# Neural-network predictions for real and hypothetical materials (not simulated directly)

Compound; Symmetry; Functional; Debye temperature [K]
Sn7Ru; Im-3m; ML-DFT (r2SCAN); 199
C8H10EuClN5O2S2; P21; ML-r2SCAN+rVV10; 296
Na6In6Ge3SeS18; Pc; ML-r2SCAN+rVV10; 228
Ba2Ca2Cu3ZnO8; P4/mmm; ML-DFT (r2SCAN); 403
Nb5Al3B; P6_3/mcm; ML-DFT (r2SCAN); 565
SrRhCuBi2; I-4m2; ML-DFT (r2SCAN); 156
HoAsS; Pnma; ML-DFT (r2SCAN); 347
NaAc3Pt8; R3m; ML-DFT (r2SCAN); 227
Ba2Pd2Te; Fdd2; ML-DFT (r2SCAN); 173
K2Ti(IO3)6; R-3; ML-DFT (r2SCAN); 292
YbMg2; P63/mmc; ML-DFT (r2SCAN); 251
CdPt2Ni2; I4/mmm; ML-DFT (r2SCAN); 300
Cs4AlSnPd7; P-4m2; ML-DFT (r2SCAN); 134
CoMgBi; P-42m; ML-DFT (r2SCAN); 254
BaSi2Se5; Fd-3m; ML-r2SCAN+rVV10; 191
Co2Al2Sn; P-3m1; ML-DFT (r2SCAN); 473